# Machine-learning estimates for possibly hypothetical materials (not first-principles results)

(201) Th7Cd2As5 surface [#65] by an ML model of the study of adsorption in HSE06 (starting from r²SCAN's structures) -> CO adsorption energy (HSE06) -1.97 eV
Ni2RhSe2 [P-1], (101) surface by ML-RPBE -> N adsorption energy (RPBE) 1.43 eV